Compound  Space group  Functional  Result
Er8W7Mo5O48  No. 1  ML-HSE06, on the structure from r2SCAN  electronic permittivity 3.13
Ca2LaTaNi16O20  No. 7  ML-r2SCAN meta-GGA  electronic permittivity 7.39
Ba3Sr3Cu2Au4S9  No. 51  ML-HSEsol  electronic permittivity 5.99
CsSb3O8  C2/c  ML-r2SCAN meta-GGA  electronic permittivity by r2SCAN 3.36
PdF2  No. 15  ML-r2SCAN and r2SCAN+rVV10  electronic permittivity 4.19
Ba2ZnV2O8  P21/c  ML-r2SCAN+U and HSE06  electronic permittivity 3.37
LaGa3O6  No. 2  ML-r2SCAN meta-GGA  electronic permittivity 3.74
Sr14CdZnO16  No. 123  ML-r2SCANh  electronic permittivity 3.49
Zr5O2N4I4  No. 25  ML-r2SCAN meta-GGA  electronic permittivity 5.92
CsDyGaRhS5  No. 187  ML-r2SCAN meta-GGA  electronic permittivity by r2SCAN 5.99
Cd6(OH)Se5I  P21/m  ML-r2SCAN meta-GGA  electronic permittivity by r2SCAN 5.75
Al3TaO8  P2  ML-HSE06 hybrid DFT  electronic permittivity 3.80